Estimated by a model fitted to DFT

Within ML-estimated HSE06, the nearest-neighbour pair of interstitial Mn and Ga on the Zr sublattice in monoclinic ZrO2 (P21/c) is found to have an energy lowering upon pairing, Ga_Zr(-1) + Mn_i(+1) → Ga_Zr–Mn_i(0) of 1.04 eV.

Within ML-predicted HSE06, interstitial K next to interstitial N in monoclinic HfO2 (P21/c) is found to have a fixed-charge binding energy (q = +3) of -0.15 eV.

Within ML-HSE06, C replacing an Al atom next to P on the Al site in α-Al2O3 is found to have a pair binding energy (C_Al(-3) + P_Al(0) → C_Al–P_Al(-3)) of 3.23 eV.

Within ML-estimated HSE06, a complex of the Si vacancy and interstitial Be in silicon is found to have a complex binding energy, v_Si(0) + Be_i(0) → v_Si–Be_i(0) of 2.3 eV.